Values estimated by a neural network (not simulated directly):

ML-r2SCAN run on MnCu2GeS4 [I-42m, #121] finished: energy distance to the next-lowest conduction band with the same spin orientation = 0.5 eV
ML-r2SCAN run on Li2Pt3SnS6 [P-3m1] finished: ab-plane effective electron mass = 0.4 m_0
ML-r2SCAN+U+rVV10 run on Mn3Cr4CuSe2Cl4O10 [P21/m] finished: splitting between the top valence band and the next same-spin band = 0.01 eV
ML-r2SCAN+U run on MnZnBaF6 [P312, #149] finished: ab-plane effective electron mass = 0.5 m_0
ML-r2SCAN+rVV10 run on Ba4B2ON4 [Cmce, #64], 300 K finished: lattice thermal diffusivity = 0.6 mm²/s
ML-r2SCAN run on In2CdGeTe2Se2 [C2] finished: wavenumber ν̃ of the most intense IR line = 177 cm^-1
ML-HSE06 run on CuTl3O2 [P2_1/c, #14] finished: normal-incidence reflectance below the band gap = 0.22
ML-r2SCAN run on sodium hexathiohypodiphosphate [C2/m, #12] finished: phonon contribution to the static permittivity = 3.0
ML-r2SCAN run on TiPdAuZn [F-43m] finished: C_abs/V of a small sphere in water (400–700 nm) = 17 μm²/μm³
ML-r2SCAN run on InKO2 [R-3m, #166] finished: c-axis electron effective mass = 0.4 m_0
ML-r2SCAN+rVV10 with HSE06 band edges run on Ba3Se2S [Cc], Se on S's site, in the growth that favours it most (remark: further charges may be stable) finished: defect formation energy ΔHD,q (q = 0, EF = EV) = 0.0 eV
ML-r2SCAN run on Dy2ScMn3SiGe2 [I4/mmm] finished: min. plasma freq. = 1.1 eV